ML estimates (not first-principles results)

* TiPt3 on a 6H-SiC(0001) substrate: ML-r2SCAN with HSE06 band edges (remark: this method failed a lab check) electron injection barrier 1.64 eV
* AuGa2 on a Si(100) substrate: ML-r2SCAN with HSE06 band edges (remark: this method failed a lab check) electron injection barrier 0.69 eV
* YCu5 on a GaSb(100) substrate: ML-r2SCAN with HSE06 band edges (remark: this method failed a lab check) electron injection barrier 0.16 eV
* VSb2 on an AlN(10-10) substrate: ML-r2SCAN with HSE06 band edges (remark: this method failed a lab check) electron injection barrier 2.41 eV
* ZrN on a GaN(10-10) substrate: ML-r2SCAN with HSE06 band edges (remark: this method failed a lab check) electron injection barrier 0.53 eV
* ZrGe on a CdTe(110) substrate: ML-r2SCAN with HSE06 band edges (remark: this method failed a lab check) electron injection barrier 0.11 eV
* Zr3Ga2 on a CdZnTe2(110) substrate: ML-r2SCAN with HSE06 band edges (remark: this method failed a lab check) electron injection barrier 0.38 eV
* CoSi2 on β-Ga2O3(001): ML-r2SCAN with HSE06 band edges (remark: this method failed a lab check) electron injection barrier 0.45 eV
* MgIr2 on a 4H-SiC(0001) substrate: ML-r2SCAN with HSE06 band edges (remark: this method failed a lab check) electron injection barrier 1.36 eV
* W on an O-terminated diamond(100) substrate: ML-r2SCAN with HSE06 band edges (remark: this method failed a lab check) electron injection barrier 3.30 eV
* HfIr3 on a H-terminated diamond(100) substrate: ML-r2SCAN with HSE06 band edges (remark: this method failed a lab check) electron injection barrier 4.66 eV
* La2Sb on an AlN(0001) substrate: ML-r2SCAN with HSE06 band edges (remark: this method failed a lab check) electron injection barrier 1.74 eV
* LaPd3 on a BP(001) substrate: ML-r2SCAN with HSE06 band edges (remark: this method failed a lab check) electron injection barrier 1.20 eV
* ScNi2Ga on GaN(000-1): ML-r2SCAN with HSE06 band edges (remark: this method failed a lab check) electron injection barrier 0.38 eV
* Lu5Si3 on a 6H-SiC(000-1) substrate: ML-r2SCAN with HSE06 band edges (remark: this method failed a lab check) electron injection barrier 1.06 eV
* NbAu2 on a Si(111) substrate, with segregated P: ML-r2SCAN with HSE06 band edges (remark: this method failed a lab check) electron injection barrier 0.43 eV
* ZrGa on CdSe(000-1): ML-r2SCAN with HSE06 band edges (remark: this method failed a lab check) electron injection barrier 0.10 eV
* RhPb2 on a Ge(110) substrate: ML-r2SCAN with HSE06 band edges (remark: this method failed a lab check) electron injection barrier 0.63 eV
* ZrRu2 on a c-BN(110) substrate: ML-r2SCAN with HSE06 band edges (remark: this method failed a lab check) electron injection barrier 2.90 eV
* TiPt8 on a Si(111) substrate, with segregated Sb: ML-r2SCAN with HSE06 band edges (remark: this method failed a lab check) electron injection barrier 0.55 eV
* Pt3Sn on a Ge(110) substrate: ML-r2SCAN with HSE06 band edges (remark: this method failed a lab check) electron injection barrier 0.63 eV
* Y3Si5 on an AlN(000-1) substrate: ML-r2SCAN with HSE06 band edges (remark: this method failed a lab check) electron injection barrier 2.04 eV
* Mo2B on InGaAs2(110): ML-r2SCAN with HSE06 band edges (remark: this method failed a lab check) electron injection barrier -0.19 eV
* NbIr3 on SiGe(001): ML-r2SCAN with HSE06 band edges (remark: this method failed a lab check) electron injection barrier 0.70 eV